Estimated by a model fitted to DFT

Q: What does ML-predicted HSE06 give for Ga on Al's site next to Li on Al's site in alpha-Al2O3 (space group R-3c) (remark: shallow levels aren't counted)?
A: The transition level above valence band (-1/-2) is 1.5 eV.

Q: What does ML-HSE06 give for the Al–Li complex (Al_Hf–Li_i) in ferroelectric orthorhombic HfO2?
A: The binding energy (positive if they attract) (Al_Hf(0) + Li_i(+1) → Al_Hf–Li_i(+1)) is 0.6 eV.